Under ambient conditions, Ge2Ru has an ML-estimated fundamental band gap of 0.16 electron volts.